At the ML-HSE06 level, a native oxygen interstitial in Al₄Bi₂O₁₀Sr (P2₁/c) (remark: further charges may be stable) shows a (+1/0) defect level above the top of the valence band of 0.82 eV.
According to ML-HSE06 + SOC, In0.5625Al0.1875Ga0.25As0.9375P0.0625/In0.25Al0.75As on GaAs(001) (remark: this method failed a lab check) has a valence band discontinuity ΔEv (positive if higher in the first layer) of 0.36 eV.
According to ML-r2SCAN, CsLi₆NaO₂Te₂(001) (I4̄m2) has a valence band maximum below the vacuum level of 1.91 eV.
According to ML-r2SCAN+rVV10 with HSE06 band edges, R-3m Sb(0001) on F-43m GaAs(110) (remark: this method failed a lab check) has a barrier height ΦBn of 0.73 eV.